Surrogate-model predictions

{"formula": "monoclinic HfO2", "case": "Re(Hf)–O(i) center", "xc": "ML-estimated HSE06", "remark": "shallow levels aren't counted", "trap depth Ec − Et (0/-) [eV]": 2.41}
{"formula": "4H-SiC", "sg": "P63mc", "case": "Pt(Si)–Li(i) center", "xc": "ML-HSE06", "remark": "shallow levels aren't counted", "trap level Et − Ev (-/2-) [eV]": 2.58}
{"formula": "corundum (Al2O3)", "case": "Al(O)–Te(O) center", "xc": "surrogate HSE06", "binding energy for Al(O)^{•••} + Te(O)^{×} -> (Al(O)–Te(O))^{•••} (> 0 is attractive) [eV]": 1.86}
{"formula": "wurtzite GaN", "sg": "P63mc", "case": "Si on Ga's site next to Ta on Ga's site", "xc": "ML-HSE06", "binding energy for Si(Ga)^{•} + Ta(Ga)^{•} -> (Si(Ga)–Ta(Ga))^{••} (> 0 is attractive) [eV]": -0.35}
{"formula": "monoclinic ZrO2", "sg": "P21/c", "case": "N(i)–Na(i) center", "xc": "ML-predicted HSE06", "remark": "shallow levels aren't counted", "trap depth Ec − Et (3+/2+) [eV]": 3.38}
{"formula": "diamond cubic Si", "case": "O in an interstitial position paired with vanadium in an interstitial position", "xc": "surrogate HSE06", "remark": "shallow levels aren't counted", "trap level Et − Ev (+/0) [eV]": 1.1}
{"formula": "α-quartz SiO2", "sg": "P3221", "case": "Fe on Si's site next to interstitial F", "xc": "ML-HSE06", "binding energy for p-type limit, EF = Ev (> 0 is attractive) [eV]": 0.03}